Compound, Theory, Remark, Electron barrier [eV]
ScPd3 contact to In2AsP(001), ML-r2SCAN with HSE06 band edges, this method failed a lab check, -0.09